Rough figures, taken from calculations and perturbed at random

Calculations on the (Si_Hf + Ti_Hf) complex in baddeleyite-type hafnium dioxide with approximate hybrid DFT (HSE06) (remark: the host may rearrange around Si_Hf–Ti_Hf(+2)) yield a binding energy Eb (Si_Hf (q = +1) + Ti_Hf (q = +1) -> (Si_Hf–Ti_Hf) (q = +2), energy cost of separating the pair) of 0.68 eV.
With approximate hybrid DFT (HSE06), we obtain for the (Cd_Ga + In_Ga) complex in gallium(III) nitride (GaN) a binding energy Eb (Cd_Ga (q = +1) + In_Ga (q = 0) -> (Cd_Ga–In_Ga) (q = +1), energy cost of separating the pair) of -0.25 eV.
With approximate hybrid DFT (HSE06), we obtain for the (C_O + Si_Ga) complex in beta-gallia [C2/m, monoclinic] a binding energy Eb (Fermi level at the conduction band minimum, energy cost of separating the pair) of 0.33 eV.
With approximate hybrid DFT (HSE06), we obtain for the (Mg_Zr + Sc_Zr) complex in m-zirconium oxide a binding energy Eb (Fermi level at the conduction band minimum, energy cost of separating the pair) of -0.2 eV.
Calculations on the (H_i + H_i) complex in alpha-aluminium oxide [R-3c, rhombohedral] with approximate hybrid DFT (HSE06) yield a binding energy Eb (H_i (q = -1) + H_i (q = +1) -> (H_i–H_i) (q = 0), energy cost of separating the pair) of 3.56 eV.
With approximate hybrid DFT (HSE06), we obtain for the (Li_Al + Ti_Al) complex in aluminium nitride (AlN) a binding energy Eb (Li_Al (q = -2) + Ti_Al (q = 0) -> (Li_Al–Ti_Al) (q = -2), energy cost of separating the pair) of 0.78 eV.
Calculations on interstitial C next to interstitial O in diamond cubic Si [Fd-3m] with approximate hybrid DFT (HSE06) yield a binding energy Eb (neutral defects, energy cost of separating the pair) of 1.48 eV.
With approximate hybrid DFT (HSE06), we obtain for the (Ga_Zn + W_In) complex in indium gallium zinc oxide (InGaZnO4) [P2/m, monoclinic] (chemically ordered alloy) (remark: Ga_Zn–W_In(+4) may not be converged; W_In(+3) may not be converged) a binding energy Eb (Fermi level in the middle of the gap, energy cost of separating the pair) of -0.68 eV.
With approximate hybrid DFT (HSE06), we obtain for the (Be_C + N_C) complex in diamond (carbon) a binding energy Eb (Be_C (q = -1) + N_C (q = +1) -> (Be_C–N_C) (q = 0), energy cost of separating the pair) of 3.57 eV.